Approximate values: calculated results with some random noise added.

With exchange and correlation described by approximate r²SCAN, the partition energy ΔE$_{part}$ (Si$_{0.5}$Ge$_{0.5}$ − Si) for Si$_{0.5}$Ge$_{0.5}$ on (111) Si with Mg substitution for either Ge or Si at the interface (1.95·10¹⁴ at./cm²) (remark: the alloy is an ordered stand-in) is -0.6 eV.
Next is O in place of As at the interface of Al0.5Ga0.5As on GaAs(001) (1.56×10¹⁴ per cm²), where approximate r²SCAN puts the impurity transfer energy from bulk GaAs to bulk Al$_{0.5}$Ga$_{0.5}$As at about -1.08 eV.
Going by approximate r²SCAN, the impurity transfer energy from bulk GaAs to bulk AlAs for substitutional Fe on the Al or Ga site at the AlAs/GaAs(001) heterointerface (1.56·10¹⁴ at./cm²) should be 0.1 eV.
Note that the approximate HSE06 impurity transfer energy from bulk In$_{0.5}$Ga$_{0.5}$P to bulk In$_{0.5}$Al$_{0.5}$P for Cd in place of Al, Ga or In at the interface of In0.5Al0.5P on In0.5Ga0.5P(001) (1.55×10¹⁴ per cm²) is 0.19 eV.
